Within ML-r2SCAN+rVV10, Rb$_{2}$PdTe$_{2}$ (Immm) is found to have a m$_{h}$* along c of 7.7 m_e.
InSbSeBr (R$\bar{3}$m) was studied in ML-r2SCAN+rVV10, where its m$_{h}$* along c equals 2.38 m_e.
Within ML-r2SCAN+rVV10, MgZn$_{3}$H$_{7}$IN (Cmce) is found to have a m$_{h}$* along c of 1.37 m_e.
Within ML-r²SCAN, Cs2SrP2O6 (R-3m) is found to have a m$_{h}$* along c of 1.60 m_e.
CdSiO$_{3}$ (cadmium metasilicate) (Amm2) was studied in ML-r²SCAN, where its m$_{h}$* along c equals 3.0 m_e.
Within ML-r2SCAN+rVV10, TlNdS$_{2}$ (R$\bar{3}$m) is found to have a m$_{h}$* along c of 0.198 m_e.
Within ML-r2SCAN+U, LiCuMnCl$_{4}$ (Imma) is found to have a m$_{h}$* along c of 5.9 m_e.
Within ML-r2SCAN+rVV10, Ba$_{2}$ScInSe$_{5}$ (Cmc2$_{1}$) is found to have a m$_{h}$* along c of 1.76 m_e.
Within ML-r2SCAN+U, NiMn$_{2}$SnO$_{6}$ (R3) is found to have a m$_{h}$* along c of 1.40 m_e.
Pb$_{2}$FeO$_{5}$ (C2/m) was studied in ML-r²SCAN, where its m$_{h}$* along c equals 3.0 m_e.
Within ML-r2SCAN+rVV10, BaSrBr4 (P4/mmm) is found to have a m$_{h}$* along c of 1.68 m_e.
CsICl$_{2}$ (cesium dichloroiodide) (R$\bar{3}$m) was studied in ML-r2SCAN+rVV10, where its m$_{h}$* along c equals 1.60 m_e.
Cs$_{3}$K$_{2}$AuBi$_{2}$ (R$\bar{3}$m) was studied in ML-r2SCAN+rVV10, where its m$_{h}$* along c equals 0.80 m_e.
Within ML-r2SCAN+U, CoCr$_{2}$TiO$_{6}$ (C2) is found to have a m$_{h}$* along c of 8.4 m_e.
Within ML-r2SCAN+rVV10, ordered Cs$_{0.5}$Rb$_{0.5}$NaRuCl$_{6}$ (Cmcm) is found to have a m$_{h}$* along c of 8.7 m_e.
SrMg$_{3}$(CO$_{3}$)$_{4}$ (R32) was studied in ML-r2SCAN+U, where its m$_{h}$* along c equals 10.6 m_e.